{"formula": "CrHSe5", "sg": "P21/m", "case": "at 300 K", "xc": "ML-r2SCAN+rVV10", "monoisotopic lattice thermal conductivity [W/(m K)]": 2.4}
{"formula": "RuAl(110) on top of MoO₂(010) (tugarinovite structure)", "xc": "ML-r2SCAN+rVV10", "remark": "this method failed a lab check", "work of interfacial separation per unit area [J m⁻²]": 2.1}
{"formula": "RbSmO₂(101̄4) (R3̄m)/NbN(101̄0) (P6̄m2) interface", "xc": "ML-r2SCAN+rVV10", "remark": "this method failed a lab check", "interface separation energy [J m⁻²]": 1.0}
{"formula": "Ba2CeMnO6", "sg": "Fm-3m", "xc": "ML-r²SCAN", "predicted bandgap [eV]": 2.0}
{"formula": "In₀.₀₆₂₅Al₀.₉₃₇₅As₀.₄₃₇₅P₀.₅₆₂₅/In₀.₃₁₂₅Al₀.₆₈₇₅As₀.₄₃₇₅P₀.₅₆₂₅ heterojunction on GaAs(001)", "xc": "ML-HSE06 with spin–orbit coupling", "remark": "this method failed a lab check", "valence-band edge of In₀.₀₆₂₅Al₀.₉₃₇₅As₀.₄₃₇₅P₀.₅₆₂₅ above that of In₀.₃₁₂₅Al₀.₆₈₇₅As₀.₄₃₇₅P₀.₅₆₂₅ [eV]": -0.1}
{"formula": "Sb(0001) on top of YF₃(001) (β-YF3 structure)", "xc": "ML-r2SCAN+rVV10 with HSE06 band edges", "Ec − EF at the interface [eV]": 4.7}
{"formula": "NpAl3", "sg": "Pm-3m", "case": "(221) surface", "xc": "ML-RPBE", "E_ads(N) from RPBE [eV]": -1.3}
{"formula": "orthorhombic NiCa₂C₄", "sg": "No. 72", "case": "Cᵢ defect, defect formation energy minimized over growth conditions", "xc": "ML-r2SCAN with HSE06 band edges", "remark": "further charges may be stable", "energy of defect formation with the Fermi level at the gap centre [eV]": 2.4}
{"formula": "FrTlBr2", "sg": "P2", "case": "(001) surface", "xc": "ML-r2SCAN+rVV10", "IP [eV]": 5.5}
{"formula": "tetragonal ZnIn₂S₄ (zinc thioindate)", "sg": "No. 111", "case": "(001) face", "xc": "ML-r²SCAN", "surface energy per unit area [J m⁻²]": 0.5}
{"formula": "orthorhombic NiDy₂Si₆", "sg": "No. 64", "case": "(100) face", "xc": "ML-r²SCAN", "workfunction [eV]": 4.2}
{"formula": "CuBe3GaO5", "sg": "R3m", "xc": "ML-r²SCAN", "mh* [m₀]": 3.2}
{"formula": "hexagonal ZrHfGe", "sg": "No. 189", "xc": "ML-GGA-PBEsol", "resistivity ρ at 300 K [micro-ohm cm]": 30}
{"formula": "Al(001) on SrO-ended SrTiO3(001) (cubic perovskite structure)", "xc": "ML-r2SCAN+rVV10 with HSE06 band edges", "Ec − EF at the interface [eV]": 0.1}
{"formula": "triclinic BaSb₂F₁₂ (barium hexafluoroantimonate)", "sg": "No. 2", "case": "S_F defect", "xc": "ML-r2SCAN+rVV10 with HSE06 band edges", "remark": "further charges may be stable", "(+/0) CTL above the VBM [eV]": 3.7}
{"formula": "monoclinic Sc₅P₂", "sg": "No. 15", "case": "(001) face", "xc": "ML-RPBE", "adsorption energy of CH₃ calculated with the RPBE functional [eV]": -0.3}
{"formula": "tetragonal CrNbTiB₂", "sg": "No. 127", "xc": "ML-PBEsol with spin–orbit coupling", "resistivity ρ at 300 K [micro-ohm cm]": 15}
{"formula": "trigonal OsNiCo₃ZrMg₂", "sg": "No. 164", "case": "(112̄0) face", "xc": "ML-r²SCAN", "workfunction [eV]": 4.3}
{"formula": "Nb–Si–P glass (45 at.% Nb, 48 at.% Si and 7 at.% P)", "xc": "ML-r2SCAN+rVV10", "remark": "a learned potential made the glass", "formation energy [eV/atom]": -0.3}
{"formula": "Sc11RuF36", "sg": "P1", "xc": "ML-r²SCAN", "ΔHf [eV/atom]": -3.9}
{"formula": "Ca2Mg3F10", "sg": "C2/m", "case": "F vacancy, in the growth that favours it most", "xc": "ML-r2SCAN with HSE06 band edges", "remark": "further charges may be stable", "energy of defect formation with the Fermi level at the gap centre [eV]": -1.4}
{"formula": "cubic CdS (cadmium monosulfide)", "sg": "No. 216", "case": "(110) face", "xc": "an ML model of the study of adsorption in HSE06+D4 (starting from r2SCAN's structures)", "energy of adsorption of NH₃ from the D4-corrected HSE06 hybrid functional [eV]": -1.0}
{"formula": "tetragonal CdZnSi₂N₄", "sg": "No. 82", "xc": "ML-r2SCAN+rVV10", "compression modulus [GPa]": 204}
{"formula": "TiPt₈/AlGaN₂(101̄0) Schottky contact", "xc": "ML-r2SCAN with HSE06 band edges", "remark": "this method failed a lab check", "Ec − EF at the interface [eV]": 2.0}